Estimates, from a fitted model

# ML-estimated band gap [eV]; ML-estimated formation energy [eV per atom]
Sr2Ni0.96Mg0.04WO6, 3.19 -2.6
SrGeN2, 3.36 -0.79
Ba0.2Yb0.8HCl, 2.10 -1.7
Ag2SrGeSe4, 1.38 -0.77
Ba0.7Sr0.3AuSF, 2.45 -2.1
SnSb2O6, 2.75 -1.6
CuTi3B2S10, 0.90 -1.1
Zn4Rb10Ge4S17, 3.30 -1.2